Estimates from a network trained on simulations for possibly hypothetical materials:

PCr2VO6 (R3, no. 146) was studied in ML-r2SCAN+U and HSE06, where its static dielectric constant equals 12.4.

Within ML-DFT-r2SCAN, Lu6WO12 (I-4) is found to have a static dielectric constant of 22.2.

AgMgAlTe3 (C222) was studied in ML-r2SCANh, where its static dielectric constant equals 8.3.

Within ML-r2SCAN and HSE06, OsIrLa6Ac6O24 (R-3, no. 148) is found to have a static dielectric constant of 24.7.

GaInBi2O6 (P21/c, no. 14) was studied in ML-r2SCAN, with HSE06's ε∞, where its static dielectric constant equals 57.8.

Within ML-r2SCAN+U and HSE06, MoMgO3 (Pnma, no. 62) is found to have a static dielectric constant of 23.9.

Within ML-DFT-r2SCAN, Nb2Ta3Cu15S20 (P-42m, no. 111) is found to have a static dielectric constant of 6.10.

Ni3Cr4(PO4)6 (P-1) was studied in ML-r2SCAN+U and HSE06, where its static dielectric constant equals 7.9.

Within ML-r2SCAN and r2SCAN+rVV10, Ni4Ti2HfSb4 (I-42m, no. 121) is found to have a static dielectric constant of 23.5.

Within ML-DFT-r2SCAN, lanthanum hydride oxide (F-43m, no. 216) is found to have a static dielectric constant of 15.5.

AlAg8Y7O16 (Cm, no. 8) was studied in ML-B3LYP, where its static dielectric constant equals 10.3.

RbLiAs3ClO12 (P4) was studied in ML-DFT-r2SCAN, where its static dielectric constant equals 7.5.

TiMn3O8 (P63mc, no. 186) was studied in ML-r2SCAN+U and HSE06, where its static dielectric constant equals 17.5.

Within ML-DFT-r2SCAN, Ge9Se16Cl2F2 (P1, no. 1) is found to have a static dielectric constant of 6.9.

BeRuZrSi (F-43m, no. 216) was studied in ML-DFT-r2SCAN, where its static dielectric constant equals 45.7.

HfGe2O6 (C2/c, no. 15) was studied in ML-DFT-r2SCAN, where its static dielectric constant equals 9.1.

MoFeO3 (P63/mmc, no. 194) was studied in ML-r2SCAN+U and HSE06, where its static dielectric constant equals 19.7.

GaNd3Te6 (Cmc21, no. 36) was studied in ML-HSEsol, where its static dielectric constant equals 14.4.

BaLa2MnSe5 (I4/mcm) was studied in ML-r2SCAN+rVV10 and PBEsol+U, where its static dielectric constant equals 21.8.

Nb3Ca2O8 (C2/m, no. 12) was studied in ML-PBEsol+U, where its static dielectric constant equals 18.4.

Within ML-DFT-r2SCAN, copper tantalum selenide (P-43m, no. 215) is found to have a static dielectric constant of 6.8.

Within ML-r2SCAN+U, HfNi3As4F30 (C2/c) is found to have a static dielectric constant of 4.90.

BaCO3 (P21/m) was studied in ML-DFT-HSE06, where its static dielectric constant equals 9.0.

Ga3AgP2Se2 (P-4m2, no. 115) was studied in ML-DFT-r2SCAN, where its static dielectric constant equals 10.9.

Within ML-r2SCAN+rVV10, LiSnO(OH)3 (R-3) is found to have a static dielectric constant of 6.37.

Be4Al2SiAg2Te10 (I-42d, no. 122) was studied in ML-DFT-r2SCAN, where its static dielectric constant equals 9.5.

Within ML-DFT-r2SCAN, VTa3Li4O12 (P-1, no. 2) is found to have a static dielectric constant of 39.7.

Within ML-r2SCAN+U, with HSE06's ε∞, CrSr2AsS6 (Fm-3m, no. 225) is found to have a static dielectric constant of 36.0.

B2P2O7F2 (P-3, no. 147) was studied in ML-DFT-r2SCAN, where its static dielectric constant equals 4.35.

Within ML-r2SCAN, with HSE06's ε∞, Ni2Na4P3Se9 (P21/c, no. 14) is found to have a static dielectric constant of 9.8.

Within ML-DFT-r2SCAN, BaSeF6 (Fdd2, no. 43) is found to have a static dielectric constant of 7.8.

dizinc titanate (Pnma, no. 62) was studied in ML-DFT-r2SCAN, where its static dielectric constant equals 7.7.